Surrogate-model predictions

crystal & functional & remark & interfacial work of separation [J/m²] \\
\hline
P63/mmc Lu (10-10) on top of Fm-3m TiN (100) & estimated r2SCAN+rVV10 & - & 2.56 \\
P63/mmc Mg(10-11) on R-3m Ba3Nb2O8(01-12) & estimated r2SCAN+rVV10 & this method failed a lab check: work of separation & 0.78 \\
I41/amd LuPO4 (100) on top of P-3m1 MgBr2 (0001) & estimated r2SCAN+rVV10 & - & 0.22 \\
B2O3 (01−11) (trigonal boria structure) covered by Ce (111) & estimated r2SCAN+rVV10 & this method failed a lab check: a work of adhesion's change between two substrates & 0.97 \\
C2/m Sr2Ru3O10(10-1) on C2/m Al2O3(100) & estimated r2SCAN+rVV10 & this method failed a lab check: work of separation & 0.89 \\
Sb2O3 (100) (valentinite structure) covered by Hf (0001) & estimated r2SCAN+rVV10 & this method failed a lab check: a work of adhesion's change between two substrates & 1.25 \\
P4/mmm FePt(101) on Fddd RuGa2(111) & estimated r2SCAN+rVV10 & this method failed a lab check: work of separation & 2.92 \\
P4/mmm CuAu (101) on top of I4/mcm Ta2Ni (110) & estimated r2SCAN+rVV10 & - & 4.16 \\
Pbcn Mo2C (101) on top of Fm-3m LiI (110) & estimated r2SCAN+rVV10 & this method failed a lab check: work of separation & 1.03 \\
I4/mmm WSi2 (110) on top of P63/mmc Zr3Al3C5 (0001) & estimated r2SCAN+rVV10 & - & 2.9 \\
P6/mmm HfB2 (10-11) on top of Im-3m Fe (100) & estimated r2SCAN+rVV10 & - & 4.42 \\
Fm-3m Pd (110) on top of Ia-3 Pr2O3 (110) & estimated r2SCAN+rVV10 & this method failed a lab check: work of separation & 2.04 \\
P21/m TaSe3(001) on P4/nmm BiOI(001) & estimated r2SCAN+rVV10 & this method failed a lab check: work of separation & 0.2 \\
Fd-3m ZnAl2O4(110) on P21/c Pb2O3(100) & estimated r2SCAN+rVV10 & - & 1.31 \\
Pm-3n Nb3Te (110) on top of Pm-3m SmRh (110) & estimated r2SCAN+rVV10 & - & 3.35 \\
Im-3m Fe(110) on Pnma Nb2C(201) & estimated r2SCAN+rVV10 & - & 4.32 \\
I-4 InPS4(100) on I-42m Cu2CdGeSe4(001) & estimated r2SCAN+rVV10 & - & 0.27 \\
F-43m GaP (111)B on top of P63mc PbI2 (0001) & estimated r2SCAN+rVV10 & - & 0.21 \\
Pm-3m LuPd(111) on I4/mcm Ni2B(110) & estimated r2SCAN+rVV10 & - & 3.76 \\
Pm-3m TiIr3(100) on P4mm BaTiO3(110) & estimated r2SCAN+rVV10 & this method failed a lab check: work of separation & 2 \\
I4/mcm Mo5Si3 (101) on top of R-3c Cr2O3 (01-12) & estimated r2SCAN+rVV10 & this method failed a lab check: work of separation & 2.57 \\
HfSi2 (101) (C49 structure) covered by Ru (0001) & estimated r2SCAN+rVV10 & this method has passed no lab check, and failed one on pairs that react & 4.31 \\
Fm-3m Co2MnGe (100) on top of Fd-3m TiW (100) [bcc (100)] & estimated r2SCAN+rVV10 & - & 5.13 \\
Ca-terminated CaTiO3 (010) (orthorhombic perovskite structure) covered by Ce (111) & estimated r2SCAN+rVV10 & this method failed a lab check: a work of adhesion's change between two substrates & 1.57 \\
I4/mcm CoSn2 (110) on top of P63/mmc WB2 (0001) & estimated r2SCAN+rVV10 & - & 3.45 \\
P4/mcc NbTe4(111) on I4/mcm TiSb2(110) & estimated r2SCAN+rVV10 & - & 1.23 \\
Fm-3m Ir(100) on Immm Nb3B4(001) & estimated r2SCAN+rVV10 & - & 5.85 \\
Fm-3m Co2MnSi (111) on top of P63/mmc Hf (10-10) & estimated r2SCAN+rVV10 & - & 4.57 \\
P-3m1 Zr5Te6 (10-10) on top of R-3m Pt2Te3 (0001) & estimated r2SCAN+rVV10 & - & 0.37 \\
P63/mmc Ti(0001) on P63/mmc Mg(10-10) & estimated r2SCAN+rVV10 & - & 2.45 \\
Na(110) on ZrO2(001) (tetragonal zirconia structure) & estimated r2SCAN+rVV10 & this method failed a lab check: a work of adhesion's change between two substrates & 0.75 \\
P63/mcm Sc5Si3(10-10) on Fd-3m SrPd2(110) & estimated r2SCAN+rVV10 & - & 3.32 \\